Rough figures, taken from calculations and perturbed at random

- ZrO2 (P42/nmc), F migration by the interstitial mechanism, tetragonal, charge -1: approximate r2SCAN (remark: With this defect the whole of the smaller supercell can distort from the tetragonal structure, and fall in r2SCAN by 0.4 eV) ΔEm for 3D migration 1.31 eV
- monoclinic HfO2, migration of the W interstitial, doubly positive: approximate HSE06 (remark: The program warned of excitonic_instability at the lowest form or on the highest hop, so an electronic state may not be the lowest; At the highest saddle the closed shell isn't the lowest electronic state; If the spin changes on the way, to 2 unpaired electrons, the barrier in r2SCAN could be as low as 2.65 eV; If the spin changes on the way, to 2 unpaired electrons, the barrier in HSE06 could be as low as 2.78 eV) E_mig along [1 0 1] 2.91 eV
- rutile GeO2, migration of the Si interstitial, net charge +4: approximate r2SCAN E_mig along [0 0 1] 1.33 eV
- zircon-type ZrSiO4, migration of the As interstitial, singly negative: approximate r2SCAN E_mig along [0 0 1] 0.97 eV